Q: What does ML-r2SCAN give for P18.5Hf11.8O69.7 glass (remark: a learned potential made the glass)?
A: The static relative permittivity is 7.49.

Q: What does ML-r2SCAN give for amorphous Hf69Si27Ni4 oxide (remark: a learned potential made the glass)?
A: The static relative permittivity is 13.5.

Q: What does ML-r2SCAN give for La23.4Y11.1Ba5.3B1.2O58.9 glass (remark: a learned potential made the glass)?
A: The static relative permittivity is 22.1.

Q: What does ML-r2SCAN give for Al29Si8Zr1.1O61.8 glass (remark: a learned potential made the glass)?
A: The static relative permittivity is 7.8.

Q: What does ML-r2SCAN give for K42Hf7.7Sc5.5O44.8 glass (remark: a learned potential made the glass)?
A: The static relative permittivity is 10.9.

Task: estimate the ML-r2SCAN result for La16.6Ti7.2Zr6.1Hf6.1O63.9 glass (remark: a learned potential made the glass).
Answer: static relative permittivity 23.7

Task: estimate the ML-r2SCAN result for Si37.7Nb2.4O16.8N43.1 glass (remark: a learned potential made the glass).
Answer: static relative permittivity 8.2

Task: estimate the ML-r2SCAN result for Zn34.3B5.9Hf5.5O54.2 glass (remark: a learned potential made the glass).
Answer: static relative permittivity 12.8